Within ML-r2SCAN, FeVTi6As2C3 in I-4 is found to have an estimated bandgap of 0.00 eV. K8As2Te in Immm was studied in ML-r²SCAN+rVV10, where its m_e* equals 0.217 m_0. V13Hf2CSO16 in P-42m was studied in ML-r2SCAN, where its formation enthalpy equals -2.38 eV per atom. C12H14ClN5O4 in P-1 was studied in ML-HSE06, where its clamped-ion dielectric permittivity ε(∞) equals 2.87. The (105) face of YSe2 in Immm was studied in ML-r²SCAN+rVV10, where its ionization potential (IP) equals 5.30 eV. PtV8Nb3 in R3m was studied in ML-r2SCAN, where its formation enthalpy equals -0.16 eV per atom. Within ML-r²SCAN+rVV10, from the Fermi surface, InPd2Ce in P63/mmc is found to have a mean plasma frequency of 3.77 eV. the junction between CdSe0.4375S0.5625 and In0.125Al0.875As0.8125Sb0.1875 on InP(001) was studied in ML-HSE06 + SOC (remark: this method failed a lab check), where its valence band offset of CdS0.5625Se0.4375 with respect to In0.125Al0.875As0.8125Sb0.1875 equals -0.99 eV. Within ML-HSE06, La5Ga5O13 in P4/m is found to have an estimated bandgap of 2.44 eV. Within ML-r2SCAN, Nd3HoO6 in R-3 is found to have a m_h* of 5.2 m_0. ZrPo2 in R-3m was studied in ML-r2SCAN, where its ρ(300 K) equals 88 μΩ·cm. Ga3Ni4Mg in R-3m was studied in ML-r2SCAN, where its ρ(300 K) equals 11.7 μΩ·cm.